# Learned estimates of DFT results for possibly hypothetical materials (not simulated directly)

We ran ML-HSE06 + SOC on the CdS0.25Te0.75–CdS0.1875Se0.0625Te0.75 heterointerface on CdTe(110) (remark: this method failed a lab check) and found that its valence band discontinuity ΔEv (positive if higher in the first layer) is -0.01 eV.
When the CdSe–AlP heterointerface on GaAs(001) is calculated with ML-HSE06 + SOC (remark: this method failed a lab check), the valence band discontinuity ΔEv (positive if higher in the first layer) is 0.17 eV.
We ran ML-HSE06 + SOC on the AlN–In0.0625Al0.375Ga0.5625N heterointerface on Al0.1875Ga0.8125N(0001) (remark: this method failed a lab check) and found that its valence band discontinuity ΔEv (positive if higher in the first layer) is -0.39 eV.
We ran ML-HSE06 + SOC on the In0.1875Ga0.8125N–Al0.5625Ga0.4375N heterointerface on GaN(10−10) (remark: this method failed a lab check) and found that its valence band discontinuity ΔEv (positive if higher in the first layer) is 0.51 eV.
We ran ML-HSE06 + SOC on the AlP–GaSb heterointerface on AlAs0.125P0.875(110) (remark: this method failed a lab check) and found that its valence band discontinuity ΔEv (positive if higher in the first layer) is -2.29 eV.
When the In0.375Al0.5Ga0.125N–GaN heterointerface on ZnO(0001) is calculated with ML-HSE06 + SOC (remark: this method failed a lab check), the valence band discontinuity ΔEv (positive if higher in the first layer) is 0.06 eV.
We ran ML-HSE06 + SOC on the In0.125Al0.3125Ga0.5625As0.375P0.625–In0.25Al0.5625Ga0.1875P heterointerface on GaAs(001) (remark: this method failed a lab check) and found that its valence band discontinuity ΔEv (positive if higher in the first layer) is 0.33 eV.
We ran ML-HSE06 + SOC on In0.5625Ga0.4375P/In0.3125Al0.6875P on InP(001) (remark: this method failed a lab check) and found that its valence band discontinuity ΔEv (positive if higher in the first layer) is 0.24 eV.
We ran ML-HSE06 + SOC on the In0.9375Ga0.0625As–AlAs heterointerface on Ge(110) (remark: this method failed a lab check) and found that its valence band discontinuity ΔEv (positive if higher in the first layer) is 0.94 eV.
We ran ML-HSE06 + SOC on the InAs–CdS heterointerface on InP(001) (remark: this method failed a lab check) and found that its valence band discontinuity ΔEv (positive if higher in the first layer) is 1.48 eV.
We ran ML-HSE06 + SOC on the In0.375Al0.625N–Mg0.125Cd0.1875Zn0.6875O heterointerface on GaN(0001) (remark: this method failed a lab check) and found that its valence band discontinuity ΔEv (positive if higher in the first layer) is -0.01 eV.
When the In0.125Ga0.875As–In0.125Ga0.875P0.8125Sb0.1875 heterointerface on GaAs(001) is calculated with ML-HSE06 + SOC (remark: this method failed a lab check), the valence band discontinuity ΔEv (positive if higher in the first layer) is 0.10 eV.
When the In0.4375Al0.5625As0.75Sb0.25–Al0.75Ga0.25As0.25Sb0.75 heterointerface on InP(001) is calculated with ML-HSE06 + SOC (remark: this method failed a lab check), the valence band discontinuity ΔEv (positive if higher in the first layer) is -0.31 eV.
We ran ML-HSE06 + SOC on the Si0.65625Ge0.21875Sn0.125–Si0.625Ge0.25Sn0.125 heterointerface on Si0.5Ge0.5(001) (remark: this method failed a lab check) and found that its valence band discontinuity ΔEv (positive if higher in the first layer) is -0.03 eV.
We ran ML-HSE06 + SOC on the AlAs0.1875P0.8125–In0.0625Al0.9375As heterointerface on Al0.5Ga0.5P(001) (remark: this method failed a lab check) and found that its valence band discontinuity ΔEv (positive if higher in the first layer) is -0.63 eV.
When the GaAs–Cd0.6875Mg0.3125Se heterointerface on InP(001) is calculated with ML-HSE06 + SOC (remark: this method failed a lab check), the valence band discontinuity ΔEv (positive if higher in the first layer) is 1.14 eV.
We ran ML-HSE06 + SOC on the InAs0.9375Sb0.0625–In0.875Al0.125As0.1875P0.8125 heterointerface on InP(001) (remark: this method failed a lab check) and found that its valence band discontinuity ΔEv (positive if higher in the first layer) is 0.64 eV.
When the ZnSe0.6875Te0.3125–In0.375Ga0.625As heterointerface on InP(110) is calculated with ML-HSE06 + SOC (remark: this method failed a lab check), the valence band discontinuity ΔEv (positive if higher in the first layer) is -0.53 eV.
We ran ML-HSE06 + SOC on In0.6875Al0.3125As0.875P0.125/In0.8125Ga0.1875As0.375P0.625 on GaSb(110) (remark: this method failed a lab check) and found that its valence band discontinuity ΔEv (positive if higher in the first layer) is 0.00 eV.
When Si/Si0.8125Ge0.1875 on Si0.25Ge0.75(110) is calculated with ML-HSE06 + SOC (remark: this method failed a lab check), the valence band discontinuity ΔEv (positive if higher in the first layer) is -0.10 eV.
We ran ML-HSE06 + SOC on the GaSb–In0.5625Al0.4375As0.9375P0.0625 heterointerface on InAs0.4375P0.5625(001) (remark: this method failed a lab check) and found that its valence band discontinuity ΔEv (positive if higher in the first layer) is 0.96 eV.
When the Al0.75Ga0.25P–Cd0.9375Mg0.0625S0.875Te0.125 heterointerface on In0.5Al0.5As(001) is calculated with ML-HSE06 + SOC (remark: this method failed a lab check), the valence band discontinuity ΔEv (positive if higher in the first layer) is 0.54 eV.
When the ZnS0.625Se0.0625Te0.3125–Al0.25Ga0.75As0.5625Sb0.4375 heterointerface on GaAs(110) is calculated with ML-HSE06 + SOC (remark: this method failed a lab check), the valence band discontinuity ΔEv (positive if higher in the first layer) is -1.14 eV.
We ran ML-HSE06 + SOC on GaAs0.4375P0.5625/In0.25Al0.75P on GaAs0.5P0.5(110) (remark: this method failed a lab check) and found that its valence band discontinuity ΔEv (positive if higher in the first layer) is 0.61 eV.